Within ML-r2SCAN with HSE06 band edges, Hg on Ca's site in HgCa5O6 (C2/m) (in the growth that favours it most) (remark: further charges may be stable) is found to have a defect formation energy at mid-gap of 0.56 eV.
Within ML-r2SCAN with HSE06 band edges, the point defect V(Co) in TaWFeCoSn2 (No. 2) (at the chemical potential limit most favorable to the defect) (remark: further charges may be stable) is found to have a defect formation energy at mid-gap of 1.85 eV.
The point defect Ca(i) in dicalcium silicide (No. 154) (at the chemical potential limit most favorable to the defect) was studied in ML-r2SCAN with HSE06 band edges (remark: further charges may be stable), where its defect formation energy at mid-gap equals 1.99 eV.
The point defect V(S) in Be6SiP2S (No. 115) (at the chemical potential limit most favorable to the defect) was studied in ML-r2SCAN with HSE06 band edges (remark: further charges may be stable), where its defect formation energy at mid-gap equals 2.55 eV.
Within ML-r2SCAN with HSE06 band edges, the point defect Er(Ca) in calcium metasilicate (No. 2) (at the chemical potential limit most favorable to the defect) (remark: further charges may be stable) is found to have a defect formation energy at mid-gap of -0.82 eV.
The point defect Cu(Zn) in defect chalcopyrite zinc indium selenide was studied in an ML model of the study of a defect (r2SCAN+rVV10, against HSE06's band edges, with one trapped carrier's self-interaction removed) (remark: further charges may be stable), where its E_f(defect) at EF = (EV + EC)/2 for the most favorable chemical potentials equals 0.33 eV.
Within ML-r2SCAN with HSE06 band edges, interstitial Ag in Ca4SiN4 (P21/c) (in the growth that favours it most) (remark: further charges may be stable) is found to have a defect formation energy at mid-gap of 2.65 eV.
Y vacancy in LaYIn2Se4 (P2/m) (in the growth that favours it most) was studied in ML-r2SCAN with HSE06 band edges (remark: further charges may be stable), where its defect formation energy at mid-gap equals -0.56 eV.
Within ML-r2SCAN with HSE06 band edges, the point defect H(i) in Zn2SnSiP4 (No. 82) (at the chemical potential limit most favorable to the defect) (remark: further charges may be stable) is found to have a defect formation energy at mid-gap of 1.71 eV.
The point defect Be(As) in FeSiAsP (No. 62) (at the chemical potential limit most favorable to the defect) was studied in ML-r2SCAN with HSE06 band edges (remark: further charges may be stable), where its defect formation energy at mid-gap equals 1.57 eV.
Zn on Mg's site in AgMg2InS4 (Cm) (in the growth that favours it most) was studied in ML-r2SCAN+rVV10 with HSE06 band edges (remark: further charges may be stable), where its defect formation energy at mid-gap equals -0.03 eV.
Within ML-r2SCAN with HSE06 band edges, the point defect F(O) in barium digermanate (No. 64) (at the chemical potential limit most favorable to the defect) (remark: further charges may be stable) is found to have a defect formation energy at mid-gap of -0.43 eV.
The point defect H(i) in Ba2Si5N8 (No. 31) was studied in an ML model of the study of a defect (r2SCAN, against HSE06's band edges) (remark: further charges may be stable), where its E_f(defect) at EF = (EV + EC)/2 for the most favorable chemical potentials equals 1.32 eV.
Within ML-r2SCAN with HSE06 band edges, the point defect Na(i) in MgZnSeS (No. 160) (at the chemical potential limit most favorable to the defect) (remark: further charges may be stable) is found to have a defect formation energy at mid-gap of 0.60 eV.
The point defect H(i) in ZrTa2Cl6 (No. 2) was studied in an ML model of the study of a defect (r2SCAN+rVV10, against HSE06's band edges) (remark: further charges may be stable), where its E_f(defect) at EF = (EV + EC)/2 for the most favorable chemical potentials equals 0.91 eV.
The point defect S(i) in Cd5SeS4 (No. 119) (at the chemical potential limit most favorable to the defect) was studied in ML-r2SCAN with HSE06 band edges (remark: further charges may be stable), where its defect formation energy at mid-gap equals 1.55 eV.